Neither calculated nor measured, every value below is a machine-learned model's estimate of what the named method would find. Some random noise has been added.

With exchange and correlation described by estimated HSE06, the pairing energy (isolated neutral defects minus neutral pair, positive if bound) for the Fe_Ge substitutional defect and the W interstitial in adjacent positions in the SiGe (F-43m) lattice is about 2.0 eV.
The value we adopt for the estimated HSE06 pair binding energy (energy of the isolated neutral defects minus that of the neutral pair) of F at an interstitial site in the first coordination shell of a single Hf atom replacing Ge in SiGe, ordered as zinc blende (the real alloy is random) is 1.6 eV.
Estimated HSE06 puts the neutral-pair binding energy (positive when the pair is more stable than its separate neutral parts) for the 1NN complex of an extra vanadium atom between lattice sites with a substitutional Pd atom in Si at about 2.0 eV.
For the binding energy (cost of moving the two defects far apart, all species neutral) of the first-neighbour pair formed by substitutional Pt on the Si site and a single Ga atom replacing Si in Si (Fd-3m), estimated HSE06 yields about 0.18 eV.
Estimated HSE06 predicts the binding energy (cost of moving the two defects far apart, all species neutral) for an empty Ge lattice site and an interstitial Li atom on neighbouring sites in SiGe, ordered as zinc blende (the real alloy is random) to be 1.32 eV.
Question: For a single Hf interstitial added to the Mg3V cluster in germanium, what is the interstitial detachment energy (cost of moving the added interstitial far from the cluster, all species neutral) in estimated HSE06? Answer: 2.5 eV.
With the estimated HSE06 functional, the complex binding energy (sum of the two neutral formation energies minus that of the neutral pair) for SiGe (F-43m) containing one Cr atom in an interstitial position and the Cu_i defect as nearest neighbours works out to 0.78 eV.
Applied to interstitial Zn and the N_i defect in adjacent positions in the Ge (Fd-3m) lattice (remark: all defects neutral), estimated HSE06 gives the pair binding energy as 2.2 eV.
For a system consisting of Si with an extra N atom between lattice sites sitting right next to a single Al interstitial, the estimated HSE06 association energy (energy released on pairing, with all species neutral) is 2.7 eV.
As for SiGe, ordered as zinc blende (the real alloy is random) containing the Sc_i defect and S at a site normally held by Ge as nearest neighbours, the complex binding energy (sum of the two neutral formation energies minus that of the neutral pair) with estimated HSE06 comes out at 2.2 eV.
